These calculated values have been blurred a little, so none is exact.

Using approximate HSE06, we find that the pairing energy (isolated defects minus complex) for E_F = E_v + E_g/2 for La_Zr-Y_Zr in monoclinic zirconia (No. 14) is -0.11 eV.
What does approximate r²SCAN+rVV10 with HSE06 band edges give for the valence band offset of PtTe2 with respect to Mo0.5W0.5S2 of a vertical MoxW1−xS2 (x = 0.5)/PtTe2 heterostructure of monolayers (remark: this method failed a lab check: barrier for holes)? about 1.44 eV.
We consider NbTi on amorphous ZrO2 (remark: a learned potential made the glass), for which the approximate r2SCAN rigid work of separation is 3.19 J/m^2.
Note on a ScPd3(110) [Pm-3m] contact on InGaP2(100) [P-4m2] [zincblende (110)] (remark: this method failed a lab check: a barrier's change between two metals on one substrate): n-SBH with approximate r²SCAN+rVV10 with HSE06 band edges is about 0.89 eV.
When Sn_In-V_P in cubic indium phosphide (No. 216) is treated with approximate HSE06, the pairing energy (isolated defects minus complex) for neutral pair from neutral constituents is about 1.2 eV.
For In for Ge in plane 4 (site 3, with 3 Ge and 1 Si as neighbours) at a contact of amorphous Ti0.50(Si,Ge)0.50 on Si0.5Ge0.5, sample 3, the electron SBH shift at the approximate r²SCAN (VASP, relaxed) level of theory is about 0.5 eV.
Checked the approximate r2SCAN energy at the top of the highest solute-atom jump for diffusion of magnesium-site copper via magnesium vacancies in magnesium oxide (MgO) (No. 225, rock-salt, q = -2, unpaired electrons: 1) (remark: The lowest form has the vacancy as far from the guest as the definition allows, so they may repel, and be kept together only by the definition) and got 0.83 eV.
For the n-SBH of Hf3Rh5 on GaSb(001) (remark: this method failed its lab check), approximate r²SCAN with HSE06 band edges yields about 0.5 eV.
